Estimates, from a fitted model

TiV2Sb4Pd4 [I-42m] has an ML-estimated lattice constant a that is 6.46 Å.
The ML-estimated Debye characteristic temperature of Mo4Re2Se8 takes the value 180 K.
For Ag3TaS4: ML-estimated band-gap energy ≈ 2.6 eV
ML-estimated thermal conductivity κ of Cs3EuCl6 at 300 K: 1.26 W/m·K
For CuH3O5I2Br2N, the room-temperature ML-estimated mean atomic volume is 15.7 Å³.
% Zn3SiO5: ML-estimated band gap = 3.4 electronvolts
Sb2.56As1.44? ML-estimated formation enthalpy is -0.04 eV/atom.
Exercise 4. Use the fact that the ML-estimated formation enthalpy per atom of CaSn2O5 is -2.28 eV/at..
Al4SnC4 (ML-estimated direct band gap: 2.77 electron volts)
Exercise 4. Use the fact that the ML-estimated lattice parameter of SrAl2Ge1.9P0.1 (P-3m1) is 0.414 nm.
For comparison, BaCuAs2O7 has an ML-estimated linear expansion coefficient of 11 ppm/K.
InAsSe4 -> ML-estimated band gap energy: 1.84 electron-volts
Typical value at room temperature, ML-estimated phonon thermal conductivity of RhPTb: 4.1 W/(m K)
Working with AuSeCl? Remember its ML-estimated direct band-gap energy is 2.1 eV.
Nb2Se5    ML-estimated heat conductivity    1.58 W/(m K)
Caption: ZnCuSb2 unit cell. ML-estimated bulk modulus K: 62 GPa.